Approximate values from a learned model for real and hypothetical materials.

Within ML-HSE06 with spin–orbit coupling, the junction between Cd₀.₂₅Mg₀.₇₅Se₀.₇₅Te₀.₂₅ and Mg₀.₇₅Hg₀.₂₅Se, strained to InP (110) (remark: this method failed a lab check) is found to have a ΔE_v (Cd₀.₂₅Mg₀.₇₅Se₀.₇₅Te₀.₂₅ relative to Hg₀.₂₅Mg₀.₇₅Se) of 0.3 eV.

the junction between In₀.₃₁₂₅Al₀.₆₈₇₅As₀.₃₁₂₅P₀.₆₈₇₅ and GaSb₀.₁₂₅As₀.₈₇₅, strained to InP (001) was studied in ML-HSE06 with spin–orbit coupling (remark: this method failed a lab check), where its ΔE_v (In₀.₃₁₂₅Al₀.₆₈₇₅As₀.₃₁₂₅P₀.₆₈₇₅ relative to GaAs₀.₈₇₅Sb₀.₁₂₅) equals -0.7 eV.